Rough figures, taken from calculations and perturbed at random.

We report the approximate DFT-HSE06 VBM of GaAs relative to Ge for the GaAs/Ge(001) interface as about -1.0 eV.
Next is the interface of GaAs on Ge(110), where approximate DFT-HSE06 puts the VBM of GaAs relative to Ge at -0.76 eV.
Method: approximate DFT-HSE06; property: VBM of InAs relative to GaSb; structure: the interface of InAs on GaSb(001); value: -0.5 eV.
The approximate DFT-HSE06 number for the VBM of Ge relative to Si of the Ge-on-Si(110) heterointerface is about 0.99 eV.
The VBM of In0.25Ga0.75N relative to GaN for the In0.25Ga0.75N-on-GaN(0001) heterointerface, according to approximate DFT-HSE06, is 0.3 eV.
Result for the Al0.5Ga0.5As-on-GaAs(001) heterointerface, approximate DFT-HSE06 level, VBM of Al0.5Ga0.5As relative to GaAs: about -0.05 eV.
Q: What is the approximate DFT-r2SCAN VBM of Ge relative to Si for the Ge-on-Si(110) heterointerface? A: 1.02 eV.
If you need the VBM of In0.5Ga0.5As relative to InP for the In0.5Ga0.5As-on-InP(001) heterointerface, approximate DFT-r2SCAN gives 0.42 eV.
The approximate DFT-r2SCAN prediction for the VBM of Si0.75Ge0.25 relative to Si of the Si0.75Ge0.25/Si(110) interface (remark: the alloy is an ordered stand-in) is about 0.4 eV.
Note on the Si0.75Ge0.25/Si(110) interface (remark: the alloy is an ordered stand-in): VBM of Si0.75Ge0.25 relative to Si with approximate DFT-HSE06 is 0.4 eV.
Turning to the interface of Si0.5Ge0.5 on Si(111) (remark: the alloy is an ordered stand-in), the approximate DFT-r2SCAN VBM of Si0.5Ge0.5 relative to Si amounts to about 0.4 eV.
The short answer is that the approximate DFT-r2SCAN VBM of In0.5Al0.5As relative to In0.5Ga0.5As for the interface of In0.5Al0.5As on In0.5Ga0.5As(001) is -0.21 eV.
Approximate DFT-HSE06 predicts the VBM of Si0.5Ge0.5 relative to Ge for the Si0.5Ge0.5/Ge(001) interface (remark: the alloy is an ordered stand-in) to be about -0.2 eV.
For a system consisting of the interface of Si0.5Ge0.5 on Ge(001) (remark: the alloy is an ordered stand-in), the approximate DFT-r2SCAN VBM of Si0.5Ge0.5 relative to Ge is -0.15 eV.
Checked the approximate DFT-r2SCAN VBM of GaAs relative to Ge for the GaAs/Ge(110) interface and got -0.5 eV.
According to approximate DFT-r2SCAN, the VBM of GaAs relative to Ge for the GaAs/Ge(001) interface equals -0.8 eV.
For reference, the approximate DFT-r2SCAN VBM of GaAs relative to Ge for the GaAs/Ge(001) interface is about -0.7 eV.
In this work, the VBM of In0.5Al0.5As relative to InP for the In0.5Al0.5As-on-InP(001) heterointerface at the approximate DFT-r2SCAN level is about 0.06 eV.
